Calculated results with some random noise added

We ran approximate HSE06 on the Be_Al-V_Al pair in wurtzite AlN (remark: Be_Al–v_Al(-4) may not be converged; Be_Al–v_Al can rearrange into a lower defect) and found that its ε(-3/-4) − E_V is 3.94 eV.
When Zn substituting for Cu adjacent to Zn occupying one Cu site in cuprite Cu2O is calculated with approximate HSE06, the defect-pair binding energy for Zn_Cu(0) + Zn_Cu(0) → Zn_Cu–Zn_Cu(0) is 0.5 eV.
We ran approximate HSE06 on a V_La vacancy beside a nitrogen atom occupying an oxygen site in rhombohedral LaAlO3 and found that its stabilization energy of the pair in N_O(+3) + v_La(0) → N_O–v_La(+3) is 4.3 eV.
We ran approximate HSE06 on the 1NN complex of a single F atom replacing O with one Al atom in place of a host Si atom in sinoite (Si2N2O) and found that its binding energy (Fermi level at mid-gap) is 1.52 eV.
When the H_i-H_i complex in fluorite CaF2 is calculated with approximate HSE06, the binding energy (positive if they attract) (H_i(-1) + H_i(-1) → H_i–H_i(-2)) is 0.09 eV.
When a complex of Ca at a Zr site and Y on the Zr site in monoclinic ZrO2 [P21/c] is calculated with approximate HSE06 (remark: the host may rearrange around Ca_Zr–Y_Zr(0); the host may rearrange around Ca_Zr(0)), the binding energy (positive if they attract) (between neutral defects) is 0.53 eV.
We ran approximate HSE06 on a nearest-neighbor pair of a F_i interstitial and F substituting for O in α-quartz SiO2 and found that its thermodynamic 0/-2 level above the valence band is 7.07 eV.
We ran approximate HSE06 on Si on Ge's site next to interstitial H in α-quartz GeO2 [P3121] (remark: the host may rearrange around Si_Ge–H_i(-1)) and found that its thermodynamic charge transition level (+1/-1) from the valence band is 3.95 eV.
We ran approximate HSE06 on one Sn atom in place of a host Ga atom with the H interstitial as its nearest neighbour in crystalline InGaZnO4, with Ga and Zn ordered in rows and found that its binding energy with the Fermi level at the valence band's top is -0.99 eV.
We ran approximate HSE06 on Mg occupying one Ga site paired with Be substituting for Ga at nearest-neighbour distance in wurtzite GaN (remark: the host may rearrange around Be_Ga–Mg_Ga(+1)) and found that its binding energy of the +1 complex is 0.55 eV.
When the nearest-neighbour configuration of the La_Hf substitutional defect and substitutional P on the Si site in hafnon, HfSiO4 is calculated with approximate HSE06 (remark: La_Hf–P_Si(-4) has rearranged away from the named sites; some electrons of La_Hf–P_Si(-4) may be the host's own; La_Hf–P_Si(-4) may not be converged), the transition level for -2/-4 relative to the VBM is 6.8 eV.
We ran approximate r2SCAN on Cr(i) with charge +3 in La2O3 (hexagonal, unpaired electrons: 3) (remark: The lowest form's or the saddle's largest moves, in the smaller cell and then in HSE06, add up to over 0.8 Å, so HSE06's value is less sure) and found that its rate-limiting migration barrier (within the (0 0 1) plane) is 1.61 eV.
We ran approximate HSE06 on C replacing a N atom paired with a Si atom occupying a B site in bulk hexagonal BN (remark: C_N–Si_B(-2) may not be converged) and found that its complex binding energy with E_F at the conduction band's bottom is -0.25 eV.
When the nearest-neighbour pair of Cl occupying one S site and an empty S lattice site in 2H-WS2 [P63/mmc] is calculated with approximate HSE06, the pair binding energy for a Fermi level at the valence band's top is 0.18 eV.
When F on O's site next to Sr on Hf's site in HfO2 [Pca21] is calculated with approximate HSE06 (remark: the host may rearrange around F_O–Sr_Hf(+2); the host may rearrange around F_O–Sr_Hf(+1)), the energy of the +2/+1 transition above the valence band top is -0.01 eV.
We ran approximate HSE06 on Ga on Si's site next to Se on Si's site in diamond cubic Si and found that its equilibrium binding energy at mid-gap is 1.59 eV.
We ran approximate HSE06 on a nearest-neighbor pair of an O interstitial and La at an Al site in α-Al2O3 and found that its energy of the 0/-2 transition above the valence band top is 4.43 eV.
When the 1NN complex of a vacancy on the Si sublattice with As substituting for Si in 4H-SiC is calculated with approximate HSE06 (remark: As_Si–v_Si can rearrange into a lower defect; v_Si(-4) may not be converged; v_Si can rearrange into a lower defect), the binding energy (positive if they attract) (As_Si(+1) + v_Si(-4) → As_Si–v_Si(-3)) is 1.49 eV.
We ran approximate HSE06 on a complex of one Ti atom in place of a host Mo atom and an extra H atom between lattice sites at nearest-neighbour separation in molybdenite (MoS2) [P63/mmc] and found that its binding energy of the pair in charge state -1 is 0.81 eV.
When the Cl interstitial carrying total charge -1 in Sc2O3 (bixbyite) is calculated with approximate r2SCAN (remark: In r2SCAN a form with the displaced host atom further from the guest, or the host further rearranged, lies up to 0.6 eV below the lowest compact form), the diffusion barrier (in all three dimensions) is 1.94 eV.
We ran approximate HSE06 on the F_O-La_Hf complex in HfZrO4 [Pc] (an ordered alloy) (remark: the host may rearrange around F_O–La_Hf(+2)) and found that its thermodynamic charge transition level (+2/+1) from the valence band is 0.24 eV.
When the first-neighbour pair formed by a single Zr atom replacing In and a vacancy on the In sublattice in cubic In2O3 is calculated with approximate HSE06, the binding energy (positive if they attract) (Fermi level at the conduction band's bottom) is 1.58 eV.
When a vacant indium site in zinc-blende InP is calculated with approximate HSE06 (remark: v_In can rearrange into a lower defect), the transition level below conduction band (-1/-2) is 0.51 eV.
We ran approximate r2SCAN on S(O) diffusing via V(O) [0] in bixbyite Y2O3 (remark: At the highest saddle the closed shell isn't the lowest electronic state) and found that its activation energy for migration (in all three dimensions) is 1.97 eV.
When the C_Si substitutional defect and the B_Si substitutional defect on neighbouring sites in β-Si3N4 is calculated with approximate HSE06 (remark: some electrons of B_Si–C_Si(-4) may be the host's own; B_Si–C_Si(-4) may not be converged), the binding energy for B_Si(-1) + C_Si(-3) → B_Si–C_Si(-4) is -0.74 eV.
We ran approximate HSE06 on Bi on Ge's site next to P on Ge's site in diamond-cubic Ge and found that its transition level above valence band (+2/0) is 0.47 eV.
We ran approximate HSE06 on phosphorus substituting for carbon beside a Be_C substitution in C [Fd-3m] and found that its E_C − ε(+1/0) is 4.29 eV.
We ran approximate HSE06 on substitutional F on the O site immediately neighbouring a single Li atom replacing Ga in β-Ga2O3 [C2/m] and found that its ε(0/-1) − E_V is 0.66 eV.